Estimated by a model fitted to DFT

ML-estimated HSE06 gives the Hf-on-O substitution adjacent to the Nb-on-Hf substitution in monoclinic HfO2 (remark: shallow levels aren't counted) a transition level above valence band (+2/+1) of 3.41 eV.